Output of a DFT surrogate for real and hypothetical materials (not calculations)

[ML-DFT-LDA] YHfP (space group P4/nmm): estimated bandgap energy = 0.00 eV
[ML-r2SCAN+U] Ca5V3O13 (space group P-3) (remark: without LO-TO splitting): highest phonon wavenumber at q = 0 (without LO–TO splitting) = 959 1/cm